Estimates, from a fitted model

Columns: ML-estimated formation enthalpy [eV/atom]; ML-estimated volume per atom [Å³]
PuCr2 0.02 16.4
Th1.6Zr0.4AlH3.9 -0.53 12.9
ScU12 -0.04 21
Sr3US6 -2.08 26
LiPuRb2Cl6 -2.34 29
plutonium tribromide -2.03 29
Th0.7Tb0.3 -0.06 33
Sm2Th2Co3O10 -2.97 12.4
Na4UNiSe6 -1.13 24
plutonium monobismuthide -0.79 33
UIn3Sb3P2 -0.41 27
Fr2PtF6 -2.34 18.9
UMnS4 -1.27 21
Th5Ge3 -0.77 27
CNd2U2 -0.16 24
AmTbCoI3O12 -1.59 14.4